1. MnCoB2 (Pmmn): ML-r2SCAN meta-GGA predicted bandgap 0.00 eV
2. Zr₂GeTePd₁₀ (P4/mmm, #123): ML-r2SCAN meta-GGA predicted bandgap 0.00 eV
3. sodium uranium sulfide (Na₃US₄) (I4/mmm, #139): ML-r2SCAN meta-GGA predicted bandgap 1.25 eV
4. Fr₂NiTePd₂O₈ (C2/m, #12): ML-r²SCAN+U predicted bandgap 1.71 eV
5. lithium calcium arsenide (LiCaAs) (P6₃/mmc, #194): ML-r²SCAN+rVV10 predicted bandgap 1.45 eV
6. copper iron oxide (Cu₅FeO₄) (P1̄, #2): ML-r²SCAN+U predicted bandgap 0.85 eV
7. Ac4Co4Se3O9 (P21/m): ML-r²SCAN+U predicted bandgap 0.11 eV
8. yttrium scandium cobalt sulfide (YScCoS) (C222, #21): ML-r2SCAN meta-GGA predicted bandgap 0.00 eV
9. strontium gallium germanide (Sr₄Ga₃Ge) (Amm2, #38): ML-r2SCAN meta-GGA predicted bandgap 0.00 eV
10. RbVH₂P₂O₆ (Cm, #8): ML-r²SCAN+U+rVV10 predicted bandgap 1.44 eV
11. Ti₂Ca₂POs₃ (P6₃/mmc, #194): ML-GGA-PBEsol predicted bandgap 0.00 eV
12. rubidium calcium bromide (RbCaBr₃) (Pnma, #62): ML-r²SCAN+rVV10 predicted bandgap 5.27 eV
13. intermetallic Hf₆CuZn₅ (Immm, #71): ML-r2SCAN meta-GGA predicted bandgap 0.00 eV
14. Hf2Pd4Cu3 (C2/m): ML-r2SCAN meta-GGA predicted bandgap 0.00 eV
15. Mn₂Ti₃GeC₃ (P4/mmm, #123): ML-r2SCAN meta-GGA predicted bandgap 0.00 eV
16. Bi₈As₂₁P₃O₄₈ (Fdd2, #43): ML-r²SCAN+U predicted bandgap 2.87 eV
17. potassium thallium niobium oxide (KTl₂NbO₄) (Pmn2₁, #31): ML-r²SCAN+rVV10 predicted bandgap 2.53 eV
18. VPt2Rh3 (C2/m): ML-r2SCAN meta-GGA predicted bandgap 0.00 eV
19. intermetallic CuAg₈ (Immm, #71): ML-r2SCAN meta-GGA predicted bandgap 0.00 eV
20. CrZn₃TiY₂P₂N₁₀ (P1̄, #2): ML-r2SCAN meta-GGA predicted bandgap 0.59 eV
21. intermetallic YAgNb₂ (I4/mmm, #139): ML-r²SCAN+rVV10 predicted bandgap 0.00 eV
22. CrNp₆PdLa₈O₃₂ (P1, #1): ML-r²SCANh predicted bandgap 1.72 eV
23. rubidium cobalt protactinium selenide (Rb₂Co₂PaSe₆) (P2₁/c, #14): ML-r²SCAN+U predicted bandgap 0.44 eV
24. Cr₅V₅P₁₂O₄₄ (P1̄, #2): ML-r²SCAN+U predicted bandgap 0.82 eV